Neural-network predictions for real and hypothetical materials (not calculations)

monolayer PtTe2 on NiSi2(110) by ML-r²SCAN+rVV10 with HSE06 band edges (remark: this method failed a lab check) => Φ<sub>Bn</sub> 0.80 eV
ML α-In<sub>2</sub>Se<sub>3</sub> (octahedral In down) contacted by Re(0001) by ML-r²SCAN+rVV10 with HSE06 band edges (remark: this method failed a lab check) => Φ<sub>Bn</sub> -0.20 eV
monolayer α-In2Se3 (tetrahedral In down) on HfTe2 by ML-r²SCAN+rVV10 with HSE06 band edges (remark: this method failed a lab check) => Φ<sub>Bn</sub> 0.91 eV
ML InSe contacted by In(101) by ML-r²SCAN+rVV10 with HSE06 band edges (remark: this method failed a lab check) => Φ<sub>Bn</sub> 0.11 eV
monolayer h-BN on HfSiS by ML-r²SCAN+rVV10 with HSE06 band edges (remark: this method failed a lab check) => Φ<sub>Bn</sub> 3.63 eV
ML MoS<sub>2</sub> contacted by ZrSiSe by ML-r²SCAN+rVV10 with HSE06 band edges (remark: this method failed a lab check) => Φ<sub>Bn</sub> 0.81 eV
monolayer HfS2 on TaC(100) by ML-r²SCAN+rVV10 with HSE06 band edges (remark: this method failed a lab check) => Φ<sub>Bn</sub> 0.25 eV
ML MoSSe (S side down) contacted by In(001) by ML-r²SCAN+rVV10 with HSE06 band edges (remark: this method failed a lab check) => Φ<sub>Bn</sub> 0.26 eV
ML PtSe<sub>2</sub> contacted by As(01-12) by ML-r²SCAN+rVV10 with HSE06 band edges (remark: this method failed a lab check) => Φ<sub>Bn</sub> 0.56 eV
ML TiS<sub>3</sub> contacted by Cu(100) by ML-r²SCAN+rVV10 with HSE06 band edges (remark: this method failed a lab check) => Φ<sub>Bn</sub> 0.20 eV
ML BiOCl contacted by Nb(110) by ML-r²SCAN+rVV10 with HSE06 band edges (remark: this method failed a lab check) => Φ<sub>Bn</sub> -0.45 eV
ML BiOCl contacted by Pd(110) by ML-r²SCAN+rVV10 with HSE06 band edges (remark: this method failed a lab check) => Φ<sub>Bn</sub> 0.01 eV